Estimates for ideal, clean interfaces

Ni(110) covered by NbP(001)
functional: ML-predicted r2SCAN+rVV10
work of separation per unit area: 4.5 J m⁻²

P63/mmc Zn(0001) on Fm-3m Li2Se(111)
functional: ML-predicted r2SCAN+rVV10
remark: this method failed a lab check: work of separation
work of separation per unit area: 0.4 J m⁻²

Pnma GdGaO3(001) on Pmc21 AlGaN2(100) [wurtzite (11-20)]
functional: ML-predicted r2SCAN+rVV10
work of separation per unit area: 2.6 J m⁻²

P42/mnm IrO2(100) on Pm-3m TiRe(100)
functional: ML-predicted r2SCAN+rVV10
work of separation per unit area: 5.4 J m⁻²

Si(100) covered by Rh(111)
functional: ML-predicted r2SCAN+rVV10
remark: this method failed a lab check: work of separation
work of separation per unit area: 4 J m⁻²

Sr3V2O8(01-12) covered by CaHBr(001)
functional: ML-predicted r2SCAN+rVV10
work of separation per unit area: 0.3 J m⁻²

CuBS2(101) covered by t-HfO2(001)
functional: ML-predicted r2SCAN+rVV10
work of separation per unit area: 0.8 J m⁻²

Ga(010)/Sc2Si2O7(110) (thortveitite type) interface
functional: ML-predicted r2SCAN+rVV10
remark: this method failed a lab check: a work of adhesion's change between two substrates
interface separation energy: 0.5 J m⁻²

Pbam Ru5Si3(010) on P6/mmm NbB2(11-20)
functional: ML-predicted r2SCAN+rVV10
work of separation per unit area: 4.3 J m⁻²

Ibam V6Si5(010) on P63/mmc Hf(10-10)
functional: ML-predicted r2SCAN+rVV10
work of separation per unit area: 4.4 J m⁻²

ThSe2(001) covered by Mg4Nb2O9(0001)
functional: ML-predicted r2SCAN+rVV10
work of separation per unit area: 1.2 J m⁻²

Rh(001)/V-ended VB2(0001) (aluminium diboride type) interface
functional: ML-predicted r2SCAN+rVV10
remark: this method has passed no lab check, and failed one on pairs that react
interface separation energy: 6.7 J m⁻²